Q: What does ML-DFT (r2SCAN) give for the Cs<sub>8</sub>P (10-13) surface (space group #191)?
A: The work function φ is 1.79 eV.

Task: estimate the ML-r²SCAN+rVV10 result for amorphous Ge<sub>0.16</sub>Si<sub>0.24</sub>Sb<sub>0.43</sub>B<sub>0.17</sub> (remark: a learned potential made the glass).
Answer: formation energy E<sub>f</sub> 0.19 eV atom⁻¹